| crystal | symmetry | case | theory | remark | result |
|---|---|---|---|---|---|
| CaZrO3/KNb0.25Sb0.75O3 on AgNbO3(001) | - | - | an ML model of a dielectric-dependent hybrid + SOC | this method failed a lab check | electron barrier from the first layer into the second -3.13 eV |
| rhombohedral Be2AlCN | R3m | - | ML-r²SCAN | - | electronic permittivity by r2SCAN 5.85 |
| C17H11N5O2 | P-1 | - | ML-HSE | - | predicted band gap 2.73 eV |
| P2O5 on GaN | - | - | ML-r2SCAN with hybrid band edges | a learned potential made the glass; this method failed a lab check | electron barrier 4.82 eV |
| (ZrO2)0.71(MgO)0.29 glass | - | - | ML-r2SCAN+rVV10 | a learned potential made the glass | formation energy -3.50 eV/atom |
| orthorhombic Cu2MgSiSe2S2 | Fmm2 | carbon replacing selenium | ML-r2SCAN with HSE06 band edges | further charges may be stable | transition level above valence band (0/-1) 0.79 eV |
| trigonal Ni3P2 | P-3m1 | - | ML-r2SCANh | - | formation energy -0.48 eV per atom |
| β-Al1.25In0.5Ga0.25O3/β-(Al0.25Ga0.75)2O3 interface on a (010) β-Al0.5Ga1.5O3 substrate | - | - | an ML model of a dielectric-dependent hybrid + SOC | this method failed a lab check | hole barrier from the first layer into the second -0.18 eV |
| β-Al1.5In0.25Ga0.25O3/β-Al0.25In0.25Ga1.5O3 interface on a (−201) β-AlGaO3 substrate | - | - | an ML model of a dielectric-dependent hybrid + SOC | this method failed a lab check | electron barrier from the first layer into the second -0.91 eV |
| Mn(SeO4)2 | C2/m | - | ML-HSE | - | electronic permittivity 3.43 |
| monoclinic Sr8IrGa2 | C2/m | - | ML-r²SCAN | - | predicted band gap 0.00 eV |
| film of Zn2SnO4(100) [Imma] [spinel (110)] on BaCu4S3(010) [Cmcm] | - | - | ML-r2SCAN+rVV10 with HSE06 band edges | - | valence offset (film less substrate) -2.26 eV |
| trigonal Nb3V4Sn2 | P-3m1 | - | ML-r²SCAN | - | formation energy -0.13 eV per atom |
| triclinic Cs2NaLa3As6O21 | P-1 | (001) facet | an ML model of the study of adsorption in HSE06+D4 (starting from r2SCAN's structures) | - | adsorption energy of F by HSE06+D4 2.08 eV |
| trigonal Dy4CoNi | P-3m1 | - | ML-r²SCAN | - | plasma frequency 2.52 eV |
| AlAsSb (56.25% Sb)/In0.5625Al0.1875Ga0.25As0.8125P0.1875 interface on a (001) AlAs0.75P0.25 substrate | - | - | ML-HSE06 + SOC | this method failed a lab check | electron barrier from the first layer into the second -0.10 eV |
| monoclinic La2Ga2Sn3 | C2/m | - | ML-r2SCAN, quasi-harmonic to first order | - | mean linear thermal expansion at 300 K by r2SCAN 14.2 10⁻⁶/K |
| orthorhombic ScZr2Bi | Cmcm | (131) facet | ML-r²SCAN | - | work function 3.65 eV |
| triclinic SrSi(BO3)2 | P-1 | - | ML-HSE | - | formation energy -2.81 eV per atom |
| glassy Sr₀.₃₆Hf₀.₂₉Zr₀.₂₂Al₀.₁₃O₁.₅₇₅ | - | - | ML-r2SCAN+rVV10 | a learned potential made the glass | density 5.87 g/cm³ |
| AgScO2 | Pna21 | - | ML-r²SCAN | - | hole mass 4.3 m_e |
| amorphous Si92Ti8 oxynitride with 5% N | - | - | an ML model of a learned potential | - | density 2.26 g/cm³ |
| Co3S4 | P2/m | - | ML-r²SCAN | - | predicted band gap 0.00 eV |
| orthorhombic Cr4Sb7TePt36 | Pnnm | (101) facet | ML-r²SCAN | - | work function 4.96 eV |
| monolayer MoSi2N4 on NbS2 | - | - | ML-r2SCAN+rVV10 with HSE06 band edges | this method failed a lab check | electron barrier 2.00 eV |
| H in Ti at 900 K | - | - | ML-r²SCAN | - | free energy of segregation to grain boundaries 0.01 eV |
| triclinic K4Pd2Se5S | P1 | - | ML-evGW0 | - | predicted band gap 1.80 eV |
| orthorhombic phosphorus | Cmce | dilute-limit Rh incorporation | ML-r2SCAN+rVV10 | - | heat of solution from its element 0.17 eV |
| W(110) [Im-3m]/ZrRh3(100) [Pm-3m] junction, coincidence cell 2 | - | - | ML-r2SCAN+rVV10 | this method failed a lab check | work of separation 5.82 J/m² |
| orthorhombic CsTbZnSe3 | Cmcm | iron replacing zinc | ML-r2SCAN+rVV10 with HSE06 band edges | further charges may be stable; 4f levels left out | transition level above valence band (0/-1) 2.19 eV |
| YZnPO | R-3m | Pd on Y's site | ML-DD-RSH-CAM | further charges may be stable | transition level above valence band (0/-1) 0.18 eV |
| orthorhombic ordered Hf0.5Zr0.5O2 | Pmma | (610) facet | ML-r²SCAN | - | ionization energy 7.24 eV |